Estimates, from a fitted model

Columns: ML-estimated linear thermal expansion coefficient [10⁻⁶/K]; ML-estimated Debye characteristic temperature [K]; ML-estimated bulk modulus [GPa]; ML-estimated thermal conductivity [W/m·K]
Gd2O2.85S0.15 | 9.8 380 130 3.37
Mg10Sb3WN5 | 12.6 390 80 3.09
NaGdSi3O8 | 9.0 470 80 1.83
Al1.977Fe0.028Si0.7462Ge0.2487O5 | 6.2 820 180 7.4
Lu2Hf2Te7 | 11.8 170 33 0.88
LiCl0.5I0.5 | 52.1 250 24 1.15
Ba3Si2Au6O16 | 11.5 260 73 2.41
K2HgSe2 | 28.0 150 20 0.87
Gd0.88Fe1.12O3 | 9.1 480 170 4.87
LuB3O6 | 6.9 600 160 8.4
magnetoplumbite-type Al12SrO19 | 7.6 840 210 7.4
Yb3Sc5Ga2O15 | 7.9 530 180 4.25
Pm-3m Fe0.6Rh1.4 | 9.8 430 220 40.1
NaAgP2O6 | 18.1 360 49 1.26
Ba2AlSbO6 | 9.8 520 170 5.9
Ni0.95Rh0.05O | 10.9 570 190 16.6